{"compound": "Ir5Mg2SiGe2", "space_group": "P4/mbm, no. 127", "system": "interchange of one Si atom and one Mg atom, charge: 0", "method": "ML-DFT-r2SCAN", "formation energy of a pair of neighbouring anti-site defects [eV]": 2.07}
{"compound": "Ag2GeSeS2", "space_group": "Cmc2_1, no. 36", "system": "vacant germanium site", "method": "ML-DD-RSH-CAM", "remark": "further charges may be stable", "ε(0/1−) − E_v [eV]": 0.99}
{"compound": "NbAu2 contact to ZnO(0001)", "method": "ML-r2SCAN with HSE06 band edges", "remark": "this method failed a lab check", "barrier height Φ_Bn [eV]": -0.77}
{"compound": "CoPt2Cu4", "space_group": "R-3m", "system": "(0001) surface", "method": "ML-RPBE", "ΔE_N (RPBE) [eV]": 1.58}
{"compound": "β-Al0.25In0.5Ga1.25O3–β-AlGa0.5In0.5O3 heterointerface grown on β-In0.5Ga1.5O3(−201)", "method": "an ML model of a dielectric-dependent hybrid + SOC", "remark": "this method failed a lab check", "conduction band offset of the second layer with respect to the first layer [eV]": 0.32}
{"compound": "Ti8Sn intermetallic", "space_group": "I4/mmm, no. 139", "system": "interchange of one Ti atom and one Sn atom, charge: 0", "method": "ML-DFT-r2SCAN", "formation energy of a pair of neighbouring anti-site defects [eV]": 0.82}
{"compound": "Bi2Al4O9(100) [Pbam] covered by AlP(110) [F-43m]", "method": "ML-r2SCAN+rVV10 with HSE06 band edges", "valence band offset of the film with respect to the substrate [eV]": 1.33}
{"compound": "Ca6Cr2O (calcium chromium oxide)", "space_group": "Fm-3m, no. 225", "system": "oxygen vacancy (Va_O) diffusion, path: the easiest", "method": "ML-r2SCAN on a learned potential's paths", "diffusion barrier [eV]": 2.43}
{"compound": "a-Si0.53Te0.47", "method": "an ML model of a learned potential", "density ρ [g/cm^3]": 4.03}
{"compound": "Zn2Ge2As3P", "space_group": "C2, no. 5", "system": "aluminum-on-zinc substitution", "method": "ML-r2SCAN with HSE06 band edges", "remark": "further charges may be stable", "ε(1+/0) − E_v [eV]": 1.35}
{"compound": "Fm-3m PbF2(110) on P-1 HfZrO4(101) [baddeleyite (-101)]", "method": "ML-r2SCAN+rVV10", "remark": "this method failed a lab check", "work per unit area to separate the interface into two free surfaces [J/m²]": 1.41}
{"compound": "a-Si0.04P0.13Te0.33Se0.5", "method": "an ML model of a learned potential", "density ρ [g/cm^3]": 4.54}
{"compound": "a-Si0.41Te0.28In0.2P0.11O1.955", "method": "ML-r2SCAN with HSE06's shift", "remark": "a learned potential made the glass; this method failed a lab check", "predicted Tauc band gap [eV]": 4.14}
{"compound": "1L WSe2/NiAl(110)", "method": "ML-r2SCAN+rVV10", "unrelaxed separation energy per unit area [J/m²]": 0.57}
{"compound": "HfAl8C7 (hafnium aluminum carbide)", "space_group": "R-3m, no. 166", "system": "aluminum vacancy (Va_Al) diffusion, path: the easiest", "method": "ML-r2SCAN on a learned potential's paths", "diffusion barrier [eV]": 1.27}
{"compound": "Ba3In2Sb4 (barium indium antimonide)", "space_group": "C2/c, no. 15", "system": "evaluated at temperature T = 300 K", "method": "ML-r2SCAN+rVV10", "monoisotopic lattice thermal conductivity [W/m-K]": 0.85}
{"compound": "Y5AgTe8", "space_group": "F-43m", "method": "ML-r2SCAN+rVV10", "bulk modulus K [GPa]": 44.8}
{"compound": "LaSnO3 (lanthanum tin oxide)", "space_group": "Pnma, no. 62", "system": "(1 1 -3) surface plane", "method": "ML-r2SCAN+U+rVV10", "ionization potential [eV]": 4.83}
{"compound": "SnZnTeO6", "space_group": "P2_12_12, no. 18", "system": "nitrogen-on-oxygen substitution", "method": "ML-r2SCAN+rVV10 with HSE06 band edges", "remark": "further charges may be stable", "ε(0/1−) − E_v [eV]": 2.42}
{"compound": "SnO2(110) [P4_2/mnm]/Ba2SnO4(001) [I4/mmm]", "method": "ML-r2SCAN+rVV10", "remark": "this method failed a lab check", "work per unit area to separate the interface into two free surfaces [J/m²]": 0.78}
{"compound": "RhPt3Pb4 intermetallic", "space_group": "P-3m1, no. 164", "system": "(11-20) surface plane", "method": "ML-DFT-r2SCAN", "electron work function [eV]": 4.29}
{"compound": "Mg2NaKH2F4", "space_group": "Immm, no. 71", "method": "ML-r2SCAN+rVV10", "m_e* [mₑ]": 0.80}
{"compound": "Co2ZnGe2 (cobalt zinc germanide)", "space_group": "Pmma, no. 51", "system": "(2 1 1) surface plane", "method": "ML-DFT-r2SCAN", "surface energy [J/m²]": 1.49}
{"compound": "AgFe3S5 (silver iron sulfide)", "space_group": "P2_1, no. 4", "system": "fluorine-on-sulfur substitution, at the allowed chemical potentials that minimize its formation energy", "method": "ML-r2SCAN with HSE06 band edges", "remark": "further charges may be stable", "energy of defect formation with the Fermi level at the gap centre [eV]": 1.04}
{"compound": "Sc4Mg5 intermetallic", "space_group": "I4/mmm, no. 139", "method": "ML-DFT-r2SCAN", "ω_p [eV]": 2.86}
{"compound": "SrLaAlGeO6", "space_group": "F-43m", "method": "ML-DFT-r2SCAN", "m_e* [mₑ]": 0.42}
{"compound": "Cs3KRe2N6 (cesium potassium rhenium nitride)", "space_group": "Cm, no. 8", "method": "ML-DD-RSH-CAM with spin-orbit coupling", "predicted energy band gap [eV]": 3.50}
{"compound": "AlGaAs2(100) [P-4m2] [zincblende (110)] covered by ZnSiAs2(101) [I-42d]", "method": "ML-r2SCAN+rVV10 with HSE06 band edges", "valence band offset of the film with respect to the substrate [eV]": 0.25}
{"compound": "a-Ga0.49In0.18Sn0.19Zn0.14O1.525", "method": "ML-r2SCAN+rVV10", "remark": "a learned potential made the glass", "density ρ [g/cm^3]": 5.94}
{"compound": "LaCeIn5Ge2 (lanthanum cerium indium germanide)", "space_group": "I4/mmm, no. 139", "system": "(0 0 1) surface plane", "method": "ML-DFT-r2SCAN", "surface energy [J/m²]": 0.68}
{"compound": "MoBiAg4O3F7", "space_group": "P2_1/c, no. 14", "method": "ML-DFT-HSE06", "predicted energy band gap [eV]": 3.07}
{"compound": "gadolinium hafnate (Gd2Hf2O7)", "space_group": "Pmm2, no. 25", "method": "ML-DFT-r2SCAN", "optical dielectric constant calculated with r2SCAN": 4.45}